# Surrogate-model predictions for real and hypothetical materials

With ML-HSE, we obtain for RbHgAs3O6 in P21/c an estimated band-gap energy (incl. SOC) of 4.00 eV. With ML-r²SCAN+rVV10, we obtain for Cs2HgCl4 in P21/m an estimated band-gap energy (incl. SOC) of 3.24 eV.